Calculated results with some random noise added

Task: estimate the approximate HSE06 result for Be on Ga's site next to Ca on Ga's site in wurtzite GaN (remark: the host may rearrange around Be_Ga–Ca_Ga(+1)).
Answer: ε(+1/0) referenced to the valence band edge 0.6 eV

Task: estimate the approximate HSE06 result for Ti on In's site next to a vacancy of O in bixbyite In2O3.
Answer: binding energy, neutral complex from neutral partners 0.24 eV

Q: What does approximate HSE06 give for substitutional Ta on the Sn site as a nearest neighbour of Sb on the Sn sublattice in tetragonal rutile SnO2?
A: The stabilization energy of the pair in Sb_Sn(+1) + Ta_Sn(+1) → Sb_Sn–Ta_Sn(+2) is -0.23 eV.

Task: estimate the approximate HSE06 result for the C_Si-N_C complex in 4H-SiC [P63mc].
Answer: Fermi-level-dependent binding energy at the valence band's top 0.15 eV

Q: What does approximate HSE06 give for a vacancy on the Si sublattice next to substitutional F on the O site in alpha-quartz SiO2 [P3221] (remark: the host may rearrange around F_O(0))?
A: The E_B (neutral) is 5.56 eV.

Task: estimate the approximate HSE06 result for the 1NN complex of an empty Mo lattice site with W occupying one Mo site in 2H-MoS2.
Answer: binding energy of the pair in charge state 0 0.65 eV

Task: estimate the approximate r2SCAN result for Hf(i) carrying total charge +4 in CdTe (zinc-blende).
Answer: hopping barrier for long-range diffusion (in all three dimensions) 1.25 eV

Task: estimate the approximate HSE06 result for the Nb_Ti-V_O complex in rutile TiO2 (remark: sensitive to the host's soft mode).
Answer: binding energy (positive if they attract) (between neutral defects) -0.17 eV